Formula, Theory, Electron barrier [eV]
Bi (0001) on Sr-ended orthorhombic perovskite-structured SrZrO3 (101), ML-r²SCAN+rVV10 with HSE06 band edges, 2.92
Pt3Sn (111) on Si3N4 (10−10) (β-silicon nitride type), ML-r²SCAN+rVV10 with HSE06 band edges, 4.08
W(110) on LaScO3(100) (orthorhombic perovskite structure), ML-r²SCAN+rVV10 with HSE06 band edges, 1.74
In(101) on Li3PO4(110) (lithiophosphate structure), ML-r²SCAN+rVV10 with HSE06 band edges, 4.43
Pt (001) on SiO2 (0001) (quartz type), ML-r²SCAN+rVV10 with HSE06 band edges, 3.36
Sc(0001) on ZnGa2O4(001) (spinel structure), ML-r²SCAN+rVV10 with HSE06 band edges, 0.17
Tl (0001) on SrO-ended cubic perovskite-structured SrTiO3 (001), ML-r²SCAN+rVV10 with HSE06 band edges, 1.08
Ni(001) on CdF2(110) (fluorite structure), ML-r²SCAN+rVV10 with HSE06 band edges, 0.55
Na(110) on LaPO4(001) (monazite structure), ML-r²SCAN+rVV10 with HSE06 band edges, 1.73
Ni(001) on In2O3(0001) (corundum structure), ML-r²SCAN+rVV10 with HSE06 band edges, -0.40
Rh (001) on orthorhombic perovskite-structured LaGaO3 (120), ML-r²SCAN+rVV10 with HSE06 band edges, 2.74
Na(110) on Sc2Si2O7(111) (thortveitite structure), ML-r²SCAN+rVV10 with HSE06 band edges, 1.12
Sn (100) on monazite-structured LaPO4 (001), ML-r²SCAN+rVV10 with HSE06 band edges, 3.18
Os (0001) on zircon-structured YVO4 (100), ML-r²SCAN+rVV10 with HSE06 band edges, 0.59
Mo (110) on B-type pentoxide-structured Ta2O5 (100), ML-r²SCAN+rVV10 with HSE06 band edges, 1.03
Na (110) on orthorhombic perovskite-structured CaTiO3 (001), ML-r²SCAN+rVV10 with HSE06 band edges, -0.09
Cd (0001) on ilmenite-structured ZnTiO3 (10−14), ML-r²SCAN+rVV10 with HSE06 band edges, 0.87
NiAl (110) on orthorhombic perovskite-structured LaScO3 (100), ML-r²SCAN+rVV10 with HSE06 band edges, 2.21
Zn(0001) on HfO2(101) (tetragonal zirconia structure), ML-r²SCAN+rVV10 with HSE06 band edges, 1.95
Pd (001) on Si3N4 (10−10) (β-silicon nitride type), ML-r²SCAN+rVV10 with HSE06 band edges, 4.00
Ti (0001) on β-NaFeO2-structured LiGaO2 (010), ML-r²SCAN+rVV10 with HSE06 band edges, 0.74
Ni (111) on orthorhombic perovskite-structured CaTiO3 (001), ML-r²SCAN+rVV10 with HSE06 band edges, 0.29
Pd (001) on orthorhombic perovskite-structured LaInO3 (001), ML-r²SCAN+rVV10 with HSE06 band edges, 2.07
Rh (001) on fluorite-structured ThO2 (110), ML-r²SCAN+rVV10 with HSE06 band edges, 3.28
Pt3Sn(111) on TiO2(100) (rutile structure), ML-r²SCAN+rVV10 with HSE06 band edges, 0.38
Ru (0001) on rutile-structured SnO2 (110), ML-r²SCAN+rVV10 with HSE06 band edges, 0.03
Re (0001) on paratellurite-structured TeO2 (100), ML-r²SCAN+rVV10 with HSE06 band edges, 2.16
Os (0001) on orthorhombic perovskite-structured LaGaO3 (010), ML-r²SCAN+rVV10 with HSE06 band edges, 2.74
Ni(111) on NaCl(001) (rock salt structure), ML-r²SCAN+rVV10 with HSE06 band edges, 2.73
Pt (001) on scheelite-structured SrMoO4 (112), ML-r²SCAN+rVV10 with HSE06 band edges, 1.82
CuAu(101) on CaO(110) (rock salt structure), ML-r²SCAN+rVV10 with HSE06 band edges, 2.51
Os(0001) on TiO2(001) (anatase structure), ML-r²SCAN+rVV10 with HSE06 band edges, 0.48